Machine-learning estimates, not calculations

Compound; Symmetry; Case; Theory; Migration barrier [eV]
BeO (beryllium monoxide); P6_3mc, hexagonal; vanadium interstitial migration, wurtzite, 2+ charge state; ML-predicted DFT-HSE06; 2.08